ML-r2SCAN gives a (010) slab of AcNiZn₂ (space group No. 62) a WF of 3.28 eV.
ML-r²SCAN+rVV10 with HSE06 band edges gives Bi (011̄2)/ML GeS (remark: this method failed a lab check) a Schottky barrier height for electrons of 1.10 eV.